ML estimates for known or invented materials.

We ran ML-PBEsol on Mg23La6C (No. 156) and found that its ΔHf is -0.1 eV per atom.
When FeInHf4C2 (No. 187) is calculated with ML-r2SCAN, the G is 92 GPa.